A fitted model's guesses for known or invented materials:

Formula	Space group	Method	C11 [GPa]
orthorhombic HfNiRhPt	Pmmm	ML-r2SCAN	340
triclinic Ba<sub>2</sub>SrCu<sub>3</sub>Te<sub>9</sub>Se<sub>3</sub>	P1	ML-r²SCAN+rVV10	58
tetragonal Zr<sub>2</sub>Hf	I4/mmm	ML-r2SCAN	148
orthorhombic ZrScZn<sub>13</sub>Sn<sub>15</sub>Ir<sub>6</sub>	Pnma	ML-r2SCAN	161
monoclinic BiCrAsS<sub>6</sub>	C2	ML-r²SCAN+U	80
monoclinic MgAuZn<sub>11</sub>	C2/m	ML-r2SCAN	132
orthorhombic Ca<sub>3</sub>La<sub>6</sub>Tl<sub>5</sub>Sn<sub>4</sub>P	Pmmn	ML-r2SCAN	91
orthorhombic SrCaPtAl	Amm2	ML-r2SCAN	64